{"formula": "orthorhombic Ag2BaSnSe4(001)/tetragonal HfO2(101)", "xc": "ML-r2SCAN+rVV10 with HSE06 band edges", "E_v(Ag2BaSnSe4) - E_v(HfO2) [eV]": 3.5}
{"formula": "C2/c SrAl4O7(100) on C2/m Ga2O3(100), fit 2", "xc": "ML-r2SCAN+rVV10 with HSE06 band edges", "E_v(SrAl4O7) - E_v(Ga2O3) [eV]": 0.5}
{"formula": "zinc-blende AlSb(110)/cubic GaAs(110)", "xc": "ML-r2SCAN+rVV10 with HSE06 band edges", "E_v(AlSb) - E_v(GaAs) [eV]": 0.0}
{"formula": "Fm-3m CdF2(110) on Pnnm FeAs2(001)", "xc": "ML-r2SCAN+rVV10 with HSE06 band edges", "E_v(CdF2) - E_v(FeAs2) [eV]": -4.2}
{"formula": "cubic Cu3NbSe4(110)/rhombohedral NaInS2(10-14)", "xc": "ML-r2SCAN+rVV10 with HSE06 band edges", "E_v(Cu3NbSe4) - E_v(NaInS2) [eV]": 1.2}
{"formula": "cubic SrTiO3(100)/cubic Si(110)", "xc": "ML-r2SCAN+rVV10 with HSE06 band edges", "E_v(SrTiO3) - E_v(Si) [eV]": -2.5}
{"formula": "R-3m BaGeF6(10-10) on P63/mmc BaAgSb(10-12)", "xc": "ML-r2SCAN+rVV10 with HSE06 band edges", "E_v(BaGeF6) - E_v(BaAgSb) [eV]": -7.2}
{"formula": "trigonal BaMg2Sb2(0001)/cubic SrF2(110)", "xc": "ML-r2SCAN+rVV10 with HSE06 band edges", "E_v(BaMg2Sb2) - E_v(SrF2) [eV]": 6.6}
{"formula": "orthorhombic Ba5Sb4(001)/cubic PrN(100)", "xc": "ML-r2SCAN+rVV10 with HSE06 band edges", "remark": "4f levels left out", "E_v(Ba5Sb4) - E_v(PrN) [eV]": 0.6}
{"formula": "I-42m Ag2BaGeS4(001) on P63/mmc MoS2(0001), fit 2", "xc": "ML-r2SCAN+rVV10 with HSE06 band edges", "E_v(Ag2BaGeS4) - E_v(MoS2) [eV]": 0.4}
{"formula": "P42/mnm GeO2(100) on F-43m BN(110)", "xc": "ML-r2SCAN+rVV10 with HSE06 band edges", "E_v(GeO2) - E_v(BN) [eV]": -1.8}
{"formula": "trigonal Ge2As2Te5(0001)/tetragonal MgH2(100)", "xc": "ML-r2SCAN+rVV10 with HSE06 band edges", "E_v(Ge2As2Te5) - E_v(MgH2) [eV]": 2.5}
{"formula": "tetragonal LaOF(100)/antifluorite Mg2Si(110)", "xc": "ML-r2SCAN+rVV10 with HSE06 band edges", "E_v(LaOF) - E_v(Mg2Si) [eV]": -4.4}
{"formula": "cubic MgSe2(100)/hexagonal MoSe2(0001), coincidence cell 2", "xc": "ML-r2SCAN+rVV10 with HSE06 band edges", "E_v(MgSe2) - E_v(MoSe2) [eV]": -0.5}
{"formula": "orthorhombic PdSe2(001)/PbFCl-type NdSF(001)", "xc": "ML-r2SCAN+rVV10 with HSE06 band edges", "remark": "4f levels left out", "E_v(PdSe2) - E_v(NdSF) [eV]": 1.6}
{"formula": "Fm-3m BaS(100) on P63/mmc WSe2(0001)", "xc": "ML-r2SCAN+rVV10 with HSE06 band edges", "E_v(BaS) - E_v(WSe2) [eV]": -0.1}
{"formula": "cubic MgAl2O4(100)/tetragonal RbN3(112)", "xc": "ML-r2SCAN+rVV10 with HSE06 band edges", "E_v(MgAl2O4) - E_v(RbN3) [eV]": -1.3}
{"formula": "trigonal Ge2As2Te5(0001)/orthorhombic AlTaO4(010)", "xc": "ML-r2SCAN+rVV10 with HSE06 band edges", "E_v(Ge2As2Te5) - E_v(AlTaO4) [eV]": 2.5}
{"formula": "P42/mnm GeO2(100) on Cmce Bi2TeO6(010)", "xc": "ML-r2SCAN+rVV10 with HSE06 band edges", "E_v(GeO2) - E_v(Bi2TeO6) [eV]": -0.4}
{"formula": "Ruddlesden-Popper Ba2ZrS4(001)/rhombohedral MgTiO3(10-14)", "xc": "ML-r2SCAN+rVV10 with HSE06 band edges", "E_v(Ba2ZrS4) - E_v(MgTiO3) [eV]": 2.4}
{"formula": "cubic CuI(100)/rhombohedral Al2O3(0001)", "xc": "ML-r2SCAN+rVV10 with HSE06 band edges", "E_v(CuI) - E_v(Al2O3) [eV]": 2.4}
{"formula": "cubic GaP(110)/trigonal Nd2O2S(0001)", "xc": "ML-r2SCAN+rVV10 with HSE06 band edges", "remark": "4f levels left out", "E_v(GaP) - E_v(Nd2O2S) [eV]": 1.5}
{"formula": "P-3m1 La2O3(0001) on C2/m Ga2O3(100)", "xc": "ML-r2SCAN+rVV10 with HSE06 band edges", "E_v(La2O3) - E_v(Ga2O3) [eV]": 0.8}
{"formula": "orthorhombic ZnSb(100)/cubic InSb(110)", "xc": "ML-r2SCAN+rVV10 with HSE06 band edges", "E_v(ZnSb) - E_v(InSb) [eV]": 0.1}
{"formula": "orthorhombic TlF(100)/anti-Ruddlesden-Popper Ca4P2O(001)", "xc": "ML-r2SCAN+rVV10 with HSE06 band edges", "E_v(TlF) - E_v(Ca4P2O) [eV]": -2.3}
{"formula": "perovskite LaRhO3(001)/half-Heusler NbFeSb(110)", "xc": "ML-r2SCAN+rVV10 with HSE06 band edges", "E_v(LaRhO3) - E_v(NbFeSb) [eV]": -0.9}
{"formula": "tetragonal PrOBr(001)/cubic CrN(100), coincidence cell 2", "xc": "ML-r2SCAN+rVV10 with HSE06 band edges", "remark": "4f levels left out", "E_v(PrOBr) - E_v(CrN) [eV]": -3.3}
{"formula": "P-3m1 CaMg2N2(10-11) on P-3m1 Hf2N2S(0001), fit 2", "xc": "ML-r2SCAN+rVV10 with HSE06 band edges", "E_v(CaMg2N2) - E_v(Hf2N2S) [eV]": 0.1}
{"formula": "zinc-blende BeTe(110)/hexagonal BaNiO3(11-20)", "xc": "ML-r2SCAN+rVV10 with HSE06 band edges", "E_v(BeTe) - E_v(BaNiO3) [eV]": 2.6}
{"formula": "cubic KMgF3(110)/cubic ZnS(110)", "xc": "ML-r2SCAN+rVV10 with HSE06 band edges", "E_v(KMgF3) - E_v(ZnS) [eV]": -4.8}
{"formula": "cubic ZnSe(100)/cubic SrMnO3(100)", "xc": "ML-r2SCAN+rVV10 with HSE06 band edges", "E_v(ZnSe) - E_v(SrMnO3) [eV]": 0.9}
{"formula": "zinc-blende AlSb(111)A/tetragonal HfO2(101)", "xc": "ML-r2SCAN+rVV10 with HSE06 band edges", "E_v(AlSb) - E_v(HfO2) [eV]": 4.3}